ML-r2SCAN+rVV10 predicts that LiAl6SiTe12 in No. 2 has a hole effective mass of 2.20 m₀.
ML-r2SCAN+U predicts that ZnMn6Cr4O18 in No. 1 has a hole effective mass of 5.3 m₀.
ML-r2SCAN+U gives CsPu2(PO4)3 in P21/c a hole effective mass of 18.4 m₀.
ML-r2SCAN+rVV10, averaged at 300 K gives CdBe2Se3 in No. 43 an average hole effective mass of 0.74 m₀.
ML-DFT-r2SCAN predicts that OsO(PO4) in No. 15 has a hole effective mass of 1.11 m₀.
ML-r2SCAN+rVV10 gives CaLaAgTeS2 in No. 63 a hole effective mass of 0.75 m₀.
ML-r2SCAN+rVV10 predicts that C26H10N4S4 in No. 2 has a hole effective mass of 2.51 m₀.
ML-r2SCAN+rVV10 gives C4H5N3 in No. 15 a hole effective mass of 5.3 m₀.
ML-r2SCAN+rVV10, averaged at 300 K gives CuCd2InSe4 in No. 1 an average hole effective mass of 0.85 m₀.
ML-r2SCAN+rVV10 predicts that CaYAgSe2S in No. 63 has a hole effective mass of 0.85 m₀.
ML-DFT-r2SCAN gives Ni3In2F12 in No. 127 a hole effective mass of 18.1 m₀.
ML-r2SCAN+U+rVV10 predicts that ZnNiAl4O8 in No. 160 has a hole effective mass of 6.3 m₀.
ML-r2SCAN+U gives Ni2Ti3Nb(PO4)6 in P-1 a hole effective mass of 22.7 m₀.
ML-DFT-r2SCAN predicts that AlGeAsO6 in P42nm has a hole effective mass of 1.38 m₀.
ML-DFT-r2SCAN gives Ba4LaSb3O13 in No. 160 a hole effective mass of 4.6 m₀.
ML-DFT-r2SCAN predicts that In4Ga3BO8 in No. 21 has a hole effective mass of 0.98 m₀.